However they are worded, all statements below give machine-learned estimates of the named method's results, not calculations or measurements. Some random noise has been added.

Estimated HSE06 incremental binding energy (separate cluster and interstitial minus the combined complex, all neutral) for the complex formed when the niobium interstitial joins a complex of one vacancy and four Si on adjoining lattice sites in Ge (germanium): about 3.5 eV.
In the case of a defect pair of a P substitutional and S at an interstitial site (P(Si)–S(i)) in elemental silicon, the binding energy (energy released on pairing) for neutral pair from neutral constituents from estimated HSE06 is about 0.4 eV.
Modelling the vacancy-centred GaSi3V cluster in diamond-cubic germanium (Fd-3m) with estimated HSE06, one finds that the overall cluster binding energy (all species neutral, positive when more stable than the fully separated parts) is 1.20 eV.
Estimated HSE06 predicts the binding energy (positive if they attract) (between neutral defects) for the $\mathrm{Hf_{Si}}$-$\mathrm{V_{Ge}}$ associate in zincblende SiGe (ordered alloy structure) to be about 2.4 eV.
For the capture energy (drop in energy on adding one neutral interstitial to the neutral cluster) for the Sb3V cluster in diamond-cubic Ge (Fd-3m) after capturing iron at an interstitial site, the estimated HSE06 value is 3.1 eV.
Estimated HSE06 puts the pair binding energy (neutral pair from neutral constituents, positive means attraction) for a complex of substitutional sulfur and substitutional magnesium in diamond cubic Si at 3.10 eV.
When the (Y_Si–W_Si) defect complex in zinc-blende Si₀.₅Ge₀.₅ (alloy with ordered site occupancy) is treated with estimated HSE06, the binding energy (positive if they attract) (between neutral defects) is 0.95 eV.
Within the estimated HSE06 approximation, the overall cluster binding energy (all species neutral, positive when more stable than the fully separated parts) for a single PAsV defect in diamond cubic Si takes the value 2.90 eV.
If estimated HSE06 is used for a vacancy of Ge next to W on Si's site in zinc-blende SiGe (F-43m, an ordered alloy), the resulting complex binding energy for neutral defects (isolated defects minus complex) is about 2.4 eV.
